Machine-learning estimates for materials that may not exist.

ML-r²SCAN+rVV10 gives monolayer GaSe on W(110) an unrelaxed W_sep of 1.8 J/m2.
ML-HSE06+SOC gives the junction between Ga₀.₅₆₂₅In₀.₄₃₇₅P and In₀.₅₆₂₅Ga₀.₄₃₇₅As₀.₉₃₇₅Sb₀.₀₆₂₅ (substrate: InAs₀.₇₅P₀.₂₅(001)) (remark: this method failed a lab check) a VBM of In₀.₄₃₇₅Ga₀.₅₆₂₅P relative to In₀.₅₆₂₅Ga₀.₄₃₇₅As₀.₉₃₇₅Sb₀.₀₆₂₅ of -0.2 eV.
ML-r²SCAN+rVV10 gives a-GeSbSe (atomic ratio Ge:Sb:Se = 35:44:21) (remark: a learned potential made the glass) a Young's modulus of 38 GPa.
ML-DFT-HSE06 gives RbTmBr₄ (space group C2/c, #15) (remark: 4f levels left out) a predicted Eg of 5.3 eV.
ML-r²SCAN+rVV10 gives NaMo₂O₂Br₆ in bilayer form (remark: this method failed a lab check) a work of separation of 0.23 J/m2.
ML-DFT-PBEsol predicts that Lu₂Mn₂Zn₇Hg₂ (space group C2, #5) has a K0 of 97 GPa.
ML-DFT-HSE06 gives BiFeO₃ (space group Pna2₁, #33) an electronic part of the relative permittivity (εel) of 6.1.
ML-DFT-r2SCAN gives Np₂Pt₂Bi (space group P4/mbm, #127) a ΔEf of -0.9 eV/atom.